Estimates for ideal, clean interfaces

ML-r2SCAN+rVV10 predicts that the Cmcm SnSe (010)/Fd-3m Si (110) interface has a work of separation (WoS) of 1.06 J m-2. ML-r2SCAN+rVV10 gives the Pm-3m Ni3Si (110)/P63/mmc Be (10-10) interface a work of separation (WoS) of 5.45 J m-2. ML-r2SCAN+rVV10 predicts that the Fm-3m Ni (100)/P-3m1 MgBr2 (0001) interface (remark: this method failed a lab check: work of separation) has a work of separation (WoS) of 0.38 J m-2. ML-r2SCAN+rVV10 gives the Pm-3m NbIr3 (100)/P21/m ZrS3 (001) interface (remark: this method failed a lab check: work of separation) a work of separation (WoS) of 2.39 J m-2. ML-r2SCAN+rVV10 gives I4/mcm BaTe2(101) on F-43m ZnSe(110) a work of separation (WoS) of 0.51 J m-2. ML-r2SCAN+rVV10 predicts that P63/mmc Ru(10-10) on F-43m HfPdSn(100) (remark: this method failed a lab check: work of separation) has a work of separation (WoS) of 4.19 J m-2. ML-r2SCAN+rVV10 gives the Pm-3m ErMg (110)/P63/mmc Cd (0001) interface a work of separation (WoS) of 1.82 J m-2. ML-r2SCAN+rVV10 gives the P-3m1 PtSe2 (0001)/P4/mmm TiAl (101) interface a work of separation (WoS) of 1.53 J m-2. ML-r2SCAN+rVV10 gives the F-43m CdS (110)/Imma Zn2SnO4 (001) [spinel (100)] interface a work of separation (WoS) of 1.15 J m-2. ML-r2SCAN+rVV10 gives the P63mc MoN (11-20)/Fd-3m Mg2GeO4 (111) interface (remark: this method failed a lab check: work of separation) a work of separation (WoS) of 2.75 J m-2. ML-r2SCAN+rVV10 predicts that C2/m Ni3Sn4(20-1) on Cmcm NbB(001) has a work of separation (WoS) of 3.35 J m-2. ML-r2SCAN+rVV10 predicts that P-3m1 HfTe2(0001) on P4/nmm InBi(001) has a work of separation (WoS) of 0.29 J m-2. ML-r2SCAN+rVV10 predicts that Im-3m W(100) on P6/mmm ThIr5(10-10) has a work of separation (WoS) of 5.73 J m-2. ML-r2SCAN+rVV10 gives the P63/mmc Ho (10-11)/P63/mmc VP (10-10) interface a work of separation (WoS) of 3.32 J m-2. ML-r2SCAN+rVV10 gives the Fm-3m Al (111)/Cmc21 Ge2ON2 (110) interface (remark: this method failed a lab check: work of separation) a work of separation (WoS) of 2.09 J m-2. ML-r2SCAN+rVV10 predicts that the Pnma Pt3Ge2 (100)/I-4 Ti3Ge (110) interface has a work of separation (WoS) of 3.58 J m-2. ML-r2SCAN+rVV10 predicts that Ca(001) on Nb2C(01−12) (anti-CdI2 structure) (remark: this method has passed no lab check, and failed one on pairs that react) has an interfacial cleavage energy of 1.94 J m-2. ML-r2SCAN+rVV10 gives the Cmcm LaRh (010)/Fm-3m Th (100) interface a work of separation (WoS) of 2.04 J m-2. ML-r2SCAN+rVV10 predicts that the Pnnm CuSe2 (010)/Pnma Cr3C2 (001) interface has a work of separation (WoS) of 2.86 J m-2. ML-r2SCAN+rVV10 predicts that R-3m CuAlO2(01-12) on F-43m TiNiSn(110) has a work of separation (WoS) of 1.76 J m-2. ML-r2SCAN+rVV10 gives the I4/m Nb4N5 (001)/Fm-3m RbCl (110) interface (remark: this method failed a lab check: work of separation) a work of separation (WoS) of 0.58 J m-2. ML-r2SCAN+rVV10 predicts that Pbca ZnAs(010) on Fm-3m NaI(110) has a work of separation (WoS) of 0.36 J m-2. ML-r2SCAN+rVV10 gives the Ccce AuSn4 (001)/P63/mmc Mg (0001) interface a work of separation (WoS) of 1.21 J m-2. ML-r2SCAN+rVV10 gives P6/mmm ScB2(10-11) on F-43m ScPtSb(110) (remark: this method failed a lab check: work of separation) a work of separation (WoS) of 2.25 J m-2. ML-r2SCAN+rVV10 predicts that the P-6m2 NbN (10-10)/Fd-3m Fe3O4 (100) interface has a work of separation (WoS) of 2.66 J m-2. ML-r2SCAN+rVV10 predicts that the F-43m GaSb (110)/Cmcm BaCu4S3 (010) interface has a work of separation (WoS) of 0.4 J m-2. ML-r2SCAN+rVV10 gives the R-3c Ni3C (01-12)/Fm-3m TbN (100) interface (remark: this method failed a lab check: work of separation) a work of separation (WoS) of 2.66 J m-2. ML-r2SCAN+rVV10 predicts that the R32 Ni3Se2 (10-11)/P4/nmm PbClF (001) interface (remark: this method failed a lab check: work of separation) has a work of separation (WoS) of 0.64 J m-2. ML-r2SCAN+rVV10 predicts that the Pm-3m KZnF3 (110)/Fm-3m NiO (100) interface has a work of separation (WoS) of 0.86 J m-2. ML-r2SCAN+rVV10 predicts that the P3m1 CuScS2 (11-20)/F-43m CdTe (110) interface has a work of separation (WoS) of 0.6 J m-2. ML-r2SCAN+rVV10 gives the Fd-3m Bi2Ru2O7 (100)/Fd-3m LuIr2 (100) interface a work of separation (WoS) of 4.44 J m-2. ML-r2SCAN+rVV10 predicts that the Ccce AuSn4 (001)/P-6m2 ZrTe (11-20) interface has a work of separation (WoS) of 1.25 J m-2.